Machine-learning estimates, not calculations

Task: estimate the ML-HSE result for a nearest-neighbor B_{In}–Nᵢ pair in indium monophosphide.
Answer: association energy for (B_{In}-Nᵢ)⁻ from B_{In}⁰ + Nᵢ⁻ (energy cost of separating the pair) 0.69 eV

Q: What does surrogate HSE give for a nearest-neighbor C_{O}–W_{Sn} pair in cassiterite (tin(IV) oxide)?
A: The association energy for EF = Ev + Eg/2 (energy cost of separating the pair) is -0.86 eV.

Task: estimate the surrogate HSE result for Ca on La's site next to Cl on O's site in rhombohedral LaAlO3 (R-3c).
Answer: association energy for (Ca_{La}-Cl_{O})³⁺ from Ca_{La}⁺ + Cl_{O}²⁺ (energy cost of separating the pair) 0.52 eV

Task: estimate the ML-estimated HSE result for F on O's site next to Te on O's site in HfO2 (Pca21).
Answer: association energy for (F_{O}-Te_{O})⁻ from F_{O}⁻ + Te_{O}⁰ (energy cost of separating the pair) 0.99 eV